Output of a DFT surrogate (not first-principles results)

Zn3AsBr2Cl (space group Pm), carriers: both by ML-HSE06 with spin-orbit coupling where it matters, averaged at 300 K => HSE06 mean hole effective mass m$_h$* 0.3 m₀
BaPbV$_2$O$_7$ (space group P2$_1$, no. 4) by ML-r²SCAN+rVV10 => m$_h$* 5 m₀
C$_5$H$_6$MnN$_2$O$_6$ (space group P2$_1$/c, no. 14) by ML-r²SCAN+U => m$_h$* 18 m₀
Cs2BiNpO6 (space group Fm-3m) by ML-DFT (r2SCAN) => m$_h$* 1.5 m₀